| Compound | Space group | System | Functional | Remark | Trap level E_t − E_v (0/-) [eV] |
|---|---|---|---|---|---|
| lanthanum bismuth sulfide (LaBiS₃) | P2₁/m, No. 11 | sulfur-on-bismuth antisite defect | ML-r²SCAN+rVV10 with HSE06 band edges | further charges may be stable | 0.88 |
| CuSi₂BAs₄ | I-4, No. 82 | platinum replacing boron | ML-HSE06 hybrid DFT | further charges may be stable | 0.56 |
| lutetium bismuth oxide (LuBiO₃) | Pnma, No. 62 | carbon replacing oxygen | ML-r²SCAN with HSE06 band edges | further charges may be stable | 1.83 |
| MgSe | Fm-3m | Cu on Mg's site | ML-HSE06 hybrid DFT | further charges may be stable | 1.07 |
| GaAgOSe | I2₁2₁2₁, No. 24 | silver vacancy defect | ML-r²SCAN+rVV10 with HSE06 band edges | further charges may be stable | 0.19 |
| strontium tungsten nitride (Sr₃WN₄) | Pmn2₁, No. 31 | scandium replacing strontium | ML-r²SCAN with HSE06 band edges | further charges may be stable | 3.14 |
| B₂O₃ (boron trioxide) | Cmc2₁, No. 36 | beryllium replacing boron | ML-HSE06 hybrid DFT | further charges may be stable | 1.29 |
| LiGeAlO₄ | I-4, No. 82 | aluminum vacancy defect | ML-r²SCAN with HSE06 band edges | further charges may be stable | 2.70 |
| lead tin selenide (PbSnSe₂) | R3m, No. 160 | tin vacancy defect | ML-r²SCAN+rVV10 with HSE06 band edges | further charges may be stable | 0.02 |
| Sr2CaMoO6 | P21/c | Li on Sr's site | ML-r²SCAN with HSE06 band edges | further charges may be stable | 1.29 |
| ZnSiAsP | Cc, No. 9 | copper replacing zinc | ML-r²SCAN with HSE06 band edges | further charges may be stable | 0.22 |
| SnBe₂SiP₄ | I-4, No. 82 | phosphorus vacancy defect | ML-DD-RSH-CAM | further charges may be stable | 1.47 |
| lutetium hafnium oxide (Lu₄Hf₃O₁₂) | P-1, No. 2 | niobium replacing hafnium | ML-r²SCAN with HSE06 band edges | further charges may be stable | 4.83 |
| ReI₃ (rhenium triiodide) | P2₁/m, No. 11 | oxygen replacing iodine | ML-r²SCAN+rVV10 with HSE06 band edges | further charges may be stable | 0.99 |
| Mg₂TeSe | Cm, No. 8 | lithium replacing magnesium | ML-DD-RSH-CAM | further charges may be stable | 0.86 |
| Ac4Ga2PN5 | C2/c | Ir on N's site | ML-DD-RSH-CAM | further charges may be stable | 1.15 |
| BaZn₂Sb₂O₈ | P2₁/c, No. 14 | antimony vacancy defect | ML-r²SCAN with HSE06 band edges | further charges may be stable | 2.20 |
| BAs | F-43m | C on As's site | ML-r²SCAN with HSE06 band edges | further charges may be stable | 0.04 |
| ScGa3P4 | P-43m | P vacancy | ML-DD-RSH-CAM | further charges may be stable | 1.43 |
| ZrOS | P213 | Zn on Zr's site | ML-r²SCAN with HSE06 band edges | further charges may be stable | 0.76 |
| ZnAl₂Se₄ (zinc aluminum selenide) | P3m1, No. 156 | lithium replacing zinc | ML-HSE06 hybrid DFT | further charges may be stable | 0.22 |
| CaGa2O4 | P21/c | N on O's site | ML-HSE06 hybrid DFT | further charges may be stable | 2.97 |
| rubidium hafnium fluoride (RbHfF₅) | Cmce, No. 64 | aluminum replacing hafnium | ML-HSE06 hybrid DFT | further charges may be stable | 1.83 |